Estimated by a model fitted to DFT

Formula, Theory, Remark, Work per unit area to separate the interface into two free surfaces [J m-2]
Fm-3m HoS(100)/P2/c InTaO₄(110), surrogate r2SCAN+rVV10, this method failed a lab check: work of separation, 1.7
Fm-3m NbN(100) on Cmcm ZrGe2(001), surrogate r2SCAN+rVV10, -, 1.9
P4/nmm LaSF(001)/Fd-3m ZnCr₂O₄(100), surrogate r2SCAN+rVV10, -, 2
Fm-3m KF(100)/Fd-3m La₂Hf₂O₇(110), surrogate r2SCAN+rVV10, -, 0.7